Properties predicted by machine learning for real and hypothetical materials (not simulated directly):

Q: What does ML-r2SCAN+rVV10 and PBEsol+U give for ScZnCuS₃ (R-3)?
A: The IR intensity of the most intense mode is 1082 km/mol.

Task: estimate the ML-r2SCAN+U and HSE06 result for PbNiAc₂O₆ (P2₁/c).
Answer: IR intensity of the most intense mode 986 km/mol

Q: What does ML-r2SCAN+rVV10 and r2SCAN give for SnAgY₃Se₇ (P6₃)?
A: The IR intensity of the most intense mode is 810 km/mol.

Q: What does ML-r2SCAN+rVV10 and r2SCAN give for AgNH₃Br (P2₁/m)?
A: The IR intensity of the most intense mode is 462 km/mol.

Q: What does ML-DFT (r2SCAN) give for Y₂PbS₄ (Pnma)?
A: The IR intensity of the most intense mode is 918 km/mol.

Q: What does ML-r2SCAN+rVV10 and r2SCAN give for YSb3O6 (Cm)?
A: The IR intensity of the most intense mode is 1494 km/mol.

Q: What does ML-r2SCAN+rVV10 and r2SCAN give for Y3PS3 (Pnn2)?
A: The IR intensity of the most intense mode is 960 km/mol.

Task: estimate the ML-DFT (r2SCAN) result for ScRbF₄ (P4/mmm).
Answer: IR intensity of the most intense mode 971 km/mol

Q: What does ML-r2SCAN+U and HSE06 give for W2(PO4)3 (R-3)?
A: The IR intensity of the most intense mode is 5860 km/mol.

Q: What does ML-r2SCAN and HSE06 give for RuTmBa₂O₆ (P2₁/c)?
A: The IR intensity of the most intense mode is 2591 km/mol.

Q: What does ML-r2SCAN+U and HSE06 give for Ta₂CuMg₂O₈ (C2/c)?
A: The IR intensity of the most intense mode is 1598 km/mol.

Q: What does ML-r2SCAN+U and HSE06 give for BeMn₃C₄O₁₂ (R32)?
A: The IR intensity of the most intense mode is 7599 km/mol.